## Ho(101̄0) on a rhombohedral InSe(0001) substrate
ML-r2SCAN+rVV10 with HSE06 band edges results
remark: this method failed a lab check; 4f levels left out
electron barrier: 0.77 eV

## Ce(001)/Ta₃N₅(110) (pseudobrookite structure)
ML-r2SCAN+rVV10 with HSE06 band edges results
electron barrier: 0.21 eV

## Pd(001)/GeO₂(0001) (quartz structure)
ML-r2SCAN+rVV10 with HSE06 band edges results
electron barrier: 0.57 eV

## HgZn₂S₃ in Cmc2₁, #36, (110) facet
ML-DFT-r2SCAN results
ionization potential: 6.19 eV